SrMg5As4 (P-3m1), at 300 K; ML-DFT-r2SCAN; isotopically pure lattice thermal conductivity: 1.9 W/(m K)